C17H16O3 (space group P2_1) by ML-HSE06 -> estimated electronic band gap 3.9 eV
Re2Ta4KSb4 (space group P4/mmm) by ML-HSE06 -> estimated electronic band gap 0.0 eV
CaTcO3F3 (space group R3) by ML-HSE06 -> estimated electronic band gap 4.5 eV
Pb2K5F13 (space group C2/m) by ML-HSE06 -> estimated electronic band gap 5.2 eV
AgZn7In16O32 (space group P-43m) by ML-HSE06 -> estimated electronic band gap 1.4 eV
NiSiSe3 (space group C2/m) by ML-HSE06 -> estimated electronic band gap 1.9 eV
Sc3VO6 (space group R-3) by ML-GW (G0W0 from r2SCAN) -> estimated electronic band gap 2.2 eV
arsenic anhydride (As2O5) (space group Pmmn) by ML-HSE06 -> estimated electronic band gap 3.3 eV
ordered Sn0.5Si0.5S2 (space group I-4) by ML-HSE06 -> estimated electronic band gap 3.2 eV
Ba2Sc2Fe4S5O5 (space group R-3) by ML-HSE06 -> estimated electronic band gap 1.7 eV
MoSrON2 (space group P3_1) by ML-HSE06 -> estimated electronic band gap 2.0 eV
Rb2ZrCl2F4 (space group C2/m) by ML-HSE06 -> estimated electronic band gap 6.6 eV
ordered Zr0.5Hf2.5N2 (space group C2/m) by ML-HSE06 -> estimated electronic band gap 0.0 eV
V2Sc2MgO8 (space group C2) by ML-HSE06 -> estimated electronic band gap 2.8 eV
V6BeMn3Ra3O22 (space group P-1) by ML-HSE06 -> estimated electronic band gap 3.2 eV
WAg3KS4 (space group P2) by ML-HSE06 -> estimated electronic band gap 1.0 eV
RbFe2Te4PbS4 (space group R3m) by ML-HSE06 -> estimated electronic band gap 0.1 eV
Sc3Te2I (space group P63/mmc) by ML-HSE06 -> estimated electronic band gap 0.0 eV
CaZn3O4 (space group P63mc) by ML-DD-r2SCANH with spin-orbit coupling -> estimated electronic band gap 4.2 eV
ScPmSiO5 (space group P2_12_12_1) by ML-HSE06 (remark: 4f levels left out) -> estimated electronic band gap 6.4 eV
AlAc3Te6 (space group Cmc2_1) by ML-HSE06 -> estimated electronic band gap 2.0 eV
Sn4InKS10 (space group C2/m) by ML-HSE06 -> estimated electronic band gap 2.3 eV
SbSi31O64 (space group C2) by ML-evGW0 -> estimated electronic band gap 4.3 eV
TiFeAs2 (space group P4/nmm) by ML-HSE06 -> estimated electronic band gap 0.0 eV